Estimated by a model fitted to DFT

{"formula": "TiAl(110) deposited on RbYS2(11-20)", "xc": "surrogate r2SCAN+rVV10", "remark": "this method failed a lab check: work of separation", "work of separation [J/m²]": 0.92}